# A fitted model's guesses for possibly hypothetical materials (not first-principles results)

With ML-r²SCAN+rVV10 with HSE06 band edges, we obtain for monolayer SnO on Rh(110) (remark: this method failed a lab check) an electron barrier height of 2.12 eV. With ML-r²SCAN+rVV10 with HSE06 band edges, we obtain for 1L-phosphorene contacted by As(01-12) (remark: this method failed a lab check) an electron barrier height of 0.61 eV.